1. Sr4Mg2Ni2Ge7Bi2 (P3m1), (0001) surface: ML-RPBE energy of carbon adsorption with the revised Perdew–Burke–Ernzerhof (RPBE) functional 3.75 eV
2. trigonal Sc3SbSe6 (P-3): ML-HSE06+D3 estimated E_gap 1.51 eV